Surrogate-model predictions

When tetragonal KN₃ (100) on a zircon-type YVO₄ (100) substrate is calculated with estimated r2SCAN+rVV10, the work of separation W_sep is 0.91 J/m^2.